Machine-learned estimates follow: all values approximate what the named method would give, and none is a calculation or measurement. Some random noise has been added.

We report the ML-HSE06 pair binding strength (energy by which the neutral pair lies below its separate neutral constituents) for one Ru atom in an interstitial position and the C_As substitutional defect side by side in BAs (F-43m) as about 2.73 eV.
Q: What is the ML-HSE06 pairwise binding energy for a complex of an extra Cl atom between lattice sites and Ge occupying one Al site at nearest-neighbour separation in α-Al2O3 (remark: all defects neutral)? A: 5.1 eV.
When the Pb(111)-on-Ti-ended Ti2AlC(0001) (211 MAX structure) interface carrying O at a dose of 5.5e14 cm^-2 (remark: not checked against measurements) is treated with ML-r2SCAN, the work of adhesion (energy per area to part the interface into relaxed surfaces, leaving the impurity where the energy is lower) is about 0.88 J/m².
We consider one W atom in an interstitial position and a single In atom replacing Ge on neighbouring sites in Ge (Fd-3m) (remark: all defects neutral), for which the ML-HSE06 pairwise binding energy is about 1.3 eV.
For a system consisting of Zn on the Si sublattice at the plane of contact between ZrC and Si(110) (remark: an idealized interface), the ML-r2SCAN segregation energy (best interface site versus semiconductor bulk, negative values favour pile-up) is -1.71 eV.
The ML-r2SCAN data give the relaxed work of adhesion for Cd(0001)/ZrO2(100) (polar orthorhombic hafnia structure) with F at 0.45 monolayer coverage between film and substrate (remark: not checked against measurements) as about 1.2 J/m².
Result for the 1NN complex of F at an interstitial site with an interstitial vanadium atom in SiGe, ordered as zinc blende (the real alloy is random), ML-HSE06 level, binding energy (energy released when two neutral defects form a neutral pair): 0.8 eV.
